ML estimates for known or invented materials (not calculations):

When hexagonal HfPd2Ga (space group #194) is calculated with ML-r²SCAN, the intrinsic resistivity at 300 K is 29.7 μΩ-cm.
When tetragonal PaGe2Al2 (space group #129) is calculated with ML-r²SCAN, the intrinsic resistivity at 300 K is 33.8 μΩ-cm.
When orthorhombic Ni3AuN (space group #65) is calculated with ML-r²SCAN, the intrinsic resistivity at 300 K is 32.1 μΩ-cm.
We ran ML-r²SCAN on D8m pentavanadium trisilicide and found that its intrinsic resistivity at 300 K is 61 μΩ-cm.